# Surrogate-model predictions for real and hypothetical materials (not calculations)

amorphous Sb68Al32 oxide by ML-r2SCAN (remark: a learned potential made the glass) => predicted band gap including tail states 2.61 eV
interface between Cr(110) and Mo2N(100) by ML-r2SCAN+rVV10 (remark: this method failed a lab check) => work of separation W_sep 3.88 J/m²
TlAgS (space group C2/m, No. 12), (10-1) slab by ML-r2SCAN => ionization potential 4.39 eV
amorphous Fe79B13P8 (at.%) by ML-r2SCAN (remark: a learned potential made the glass) => per-atom formation energy -0.02 eV atom⁻¹
AlSb/Zn0.4375Cd0.3125Mg0.25Se0.5625Te0.4375 heterojunction grown on GaSb(001) by ML-HSE06 with spin–orbit coupling (remark: this method failed a lab check) => conduction band step from AlSb to Zn0.4375Cd0.3125Mg0.25Se0.5625Te0.4375 -0.62 eV
BeAl4Te7 (space group C2, No. 5) by ML-HSEsol => static εr 9.1
Rb6CaZn4Sb3Pb3 (space group P-1, No. 2) by ML-r2SCAN+rVV10 => isotope-pure κph at room temperature, averaged over directions (BTE, r2SCAN) 0.48 W m-1 K-1
ZnBe4O5 (space group I-4, No. 82), Li atom occupying a Be lattice site (Li_Be) by ML-r2SCAN with HSE06 band edges (remark: further charges may be stable) => transition level ε(0/-) measured from the VBM 1.32 eV